Calculated results with some random noise added

[approximate hybrid DFT (HSE06)] m-hafnium oxide, point defect S_O (remark: S_O(+8) may not be converged; the host may rearrange around S_O(+6); S_O(+6) may not be converged): charge-state transition level (8+/6+) referenced to the VBM = 0.6 eV
[approximate hybrid DFT (HSE06)] sapphire (alumina), Ti_Al-C_O pair: charge-state transition level (3+/+) referenced to the VBM = 2.43 eV